Predictions of a model fitted to DFT for real and hypothetical materials.

Q: What does ML-PBEsol+U give for MgMnTi(VO4)3 [Cc, monoclinic]?
A: The refractive index n is 2.28.

Q: What does ML-r2SCAN+rVV10 give for NaGaPb2Cl6 [R3, rhombohedral]?
A: The cohesive energy is 3.23 eV atom⁻¹.

Q: What does ML-r2SCAN meta-GGA give for CsOsO3N [Pnma, orthorhombic]?
A: The frequency of the uppermost LO branch as q → 0 is 1150 cm-1.

Task: estimate the ML-r2SCAN meta-GGA result for Ca8Mg4In2Ir9Rh [P-6, hexagonal].
Answer: elastic modulus 99 GPa

Q: What does ML-r2SCAN+U give for TaMn(BO3)2 [P-1, triclinic] (at a temperature of 300 K)?
A: The κ_lat is 6.6 W/(m K).

Task: estimate the ML-r2SCAN+U result for Sr2Mn2Ni3F18 [Pnma, orthorhombic] (at a temperature of 300 K).
Answer: lattice thermal conductivity along the c axis 1.15 W/(m K)

Q: What does ML-r2SCAN meta-GGA give for Ca3RhAg2In3 [P-62m]?
A: The Ranganathan–Ostoja-Starzewski anisotropy index is 0.93.

Q: What does ML-r2SCAN meta-GGA give for Ta2Pt9Ag [I-4, tetragonal]?
A: The DOS(EF) is 0.463 per eV per atom.

Q: What does ML-r2SCAN meta-GGA give for La2Ni4AlSn3 [P-4m2, tetragonal]?
A: The imaginary part of the dielectric constant due to interband transitions at 2 eV is 12.4.

Q: What does ML-r2SCAN meta-GGA give for NbPd12Al3 [P-3m1, trigonal]?
A: The RMS Fermi velocity is 3.38 ×10⁵ m/s.

Q: What does ML-r2SCAN meta-GGA give for Zr2B25 [P-4n2, tetragonal]?
A: The DOS(EF) is 0.094 per eV per atom.

Q: What does ML-r2SCAN meta-GGA give for neutral Vac_O in Sr3Sn2O7 [I4/mmm, tetragonal]?
A: The vacancy-induced Δμ_tot is -0.001 μB.

Task: estimate the ML-HSE06+SOC result for the In0.0625Al0.9375As0.875Sb0.125/Ga0.0625Al0.9375Sb heterojunction grown on In0.625Al0.375Sb(001).
Answer: estimated bandgap of the first layer 0.417 eV

Q: What does ML-r2SCAN meta-GGA give for Sc4InSe2As [P4mm]?
A: The 44 component of the elastic stiffness tensor in Voigt notation is 35.8 GPa.

Q: What does ML-r2SCAN meta-GGA give for Rb2Sc4O7 [P21/c, monoclinic]?
A: The estimated direct band gap is 4.39 eV.

Q: What does ML-r2SCAN+rVV10 shifted to the HSE06 gap give for Ba3Ce2ThP6 [C2/m, monoclinic]?
A: The estimated absorption onset energy minus bandgap is 0.141 eV.

Q: What does ML-r2SCAN+U give for NiGeO3 [R-3] (at 300 K)?
A: The off-diagonal contribution to lattice thermal conductivity in percent is 2.0.

Q: What does ML-r2SCAN meta-GGA give for CaCd4F10 [I4/mmm, tetragonal]?
A: The cohesive energy is 3.83 eV atom⁻¹.

Q: What does ML-r2SCAN meta-GGA give for TiMn3Rh4 [P4/mmm]?
A: The elastic modulus is 231 GPa.

Task: estimate the ML-r2SCAN meta-GGA result for Sc2Zr2O7 [C2/m, monoclinic].
Answer: electron density-of-states effective mass 1.77 mₑ

Task: estimate the ML-r2SCAN meta-GGA result for Cs2Sc2Zn8HgPt [Cmcm, orthorhombic].
Answer: DOS(EF) 0.497 per eV per atom

Task: estimate the ML-r2SCAN meta-GGA result for Fe4O [P6122, hexagonal].
Answer: maximum local magnetic moment 2.95 μB

Task: estimate the ML-r2SCAN meta-GGA result for RbNa2CoH6 [P1, triclinic].
Answer: energy separation to the next valence band of the same spin 0.040 eV

Task: estimate the ML-r2SCAN meta-GGA result for Sc3VCo2B4As [P4, tetragonal].
Answer: Fermi-level spin polarization magnitude 0.5 %

Q: What does ML-r2SCAN meta-GGA give for Li6Fe2VS8 [Cmm2, orthorhombic]?
A: The F_vib(100 K) is 43.6 meV/atom.

Q: What does ML-r2SCAN meta-GGA give for V3GaNi3Pd3 [P4/nmm, tetragonal]?
A: The solar absorptance of an opaque sample is 35.9 %.

Task: estimate the ML-r2SCAN meta-GGA result for ZnSn2H3O3F3 [Pnma, orthorhombic] (at a temperature of 300 K).
Answer: phonon thermal diffusivity Dph 0.68 mm²/s

Task: estimate the ML-r2SCAN meta-GGA result for MgAs2 [P21/c] (at 300 K).
Answer: κ_lat 6.6 W/(m K)

Task: estimate the ML-HSE06 hybrid DFT result for Cs4HfS4 [I-42m, tetragonal].
Answer: estimated direct band gap 4.07 eV

Q: What does ML-r2SCAN meta-GGA give for Ba3Sc4Ga10Ag2Au [C2, monoclinic]?
A: The imaginary part of the dielectric constant due to interband transitions at 5 eV is 6.46.

Q: What does ML-r2SCAN meta-GGA give for Nb4MnRu5 [C2/m, monoclinic]?
A: The magnon bandwidth W is 105 meV.

Task: estimate the ML-r2SCAN meta-GGA result for Na2Zr3Sn17Pd [R-3m, rhombohedral].
Answer: cell volume per atom 27.2 Å3/atom